Predictions of a model fitted to DFT for materials that may not exist (not first-principles results):

With ML-r²SCAN+rVV10, we obtain for Co2SSe2 [P6_3/mmc, No. 194] (remark: probably metallic, and in good metals electrons carry most of the heat) a minimum phonon thermal conductivity of 0.752 W/mK.
Calculations on HgPd7 [Fm-3m] with ML-DFT (r2SCAN) (remark: probably metallic, and in good metals electrons carry most of the heat) yield a minimum phonon thermal conductivity of 0.713 W/mK.
With ML-DFT (r2SCAN), we obtain for AgAu5In [P4/mmm, No. 123] (remark: probably metallic, and in good metals electrons carry most of the heat) a minimum phonon thermal conductivity of 0.400 W/mK.
With ML-DFT (r2SCAN), we obtain for La5P4O [I4, No. 79] (remark: probably metallic, and in good metals electrons carry most of the heat) a minimum phonon thermal conductivity of 0.672 W/mK.